Machine-learning estimates for materials that may not exist:

1. monoclinic LuNbO4(010) with an orthorhombic LaYO3(100) overlayer: ML-r2SCAN+rVV10 with HSE06 band edges hole barrier from the film into the substrate 0.8 eV
2. RbLiTlF5 (C2/c, #15): ML-r2SCAN εs 7
3. Li3PrS3 (R-3, #148), interstitial praseodymium diffusion, ion charge: 2, path: the easiest: ML-r2SCAN on a learned potential's paths diffusion energy barrier 1.5 eV
4. Ni(111) on Ta2O5(110) (B-type pentoxide structure): ML-r2SCAN+rVV10 with HSE06 band edges n-type SBH 1.9 eV
5. Pd3Ta2C(100) (P4132, #213): ML-r2SCAN γ_surf 2.3 J m⁻²
6. rubidium thioarsenate (Rb3AsS4) (P3121, #152): ML-r2SCAN+rVV10 Tr(κL)/3 of the isotopically pure material at room temperature (BTE, r2SCAN functional) 0.4 W m-1 K-1
7. elemental antimony (Sb) (R-3m, #166), dilute Au solute: ML-r2SCAN+rVV10 heat of solution ΔH_sol from the pure element 0.6 eV
8. Sb2Hf2Sn (Cmcm): ML-r2SCAN formation enthalpy -0.4 eV/atom
9. ZrFeRuSn (F-43m, #216): ML-r2SCAN Drude plasma frequency 1.1 eV
10. LuAsS3(001) (Pnma, #62), from the bulk band edges: ML-r2SCAN+rVV10 ionization potential 6.0 eV
11. Na3Cd2ZnP3 (P-62m), (0001) surface: ML-r2SCAN ionization potential 2.5 eV
12. Pb(001) on RuB2(110) (ruthenium diboride structure): ML-r2SCAN+rVV10 (remark: this method failed a lab check) interfacial work of separation 1.6 J m⁻²